Estimates from a network trained on simulations for real and hypothetical materials (not simulated directly):

| Crystal | Symmetry | Theory | Electron effective mass along c [m₀] |
|---|---|---|---|
| Y2MgCoO6 | P2_1/c | ML-r2SCAN+U | 8 |
| Y6O8(O2) | C2/m | ML-r²SCAN | 2.3 |
| CdMg2Ti3(PO4)6 | R3 | ML-r2SCAN+U | 23 |
| RbHgAlF6 | P2_1/m | ML-r²SCAN | 0.8 |
| CsLiZrS3 | Cmcm | ML-r²SCAN | 0.5 |
| RaLaFeNbO6 | I-4 | ML-r2SCAN+U | 2.8 |
| ZnReO4Br | P3 | ML-r²SCAN | 5 |
| Fe6GeO8 | R-3 | ML-r2SCAN+U | 0.5 |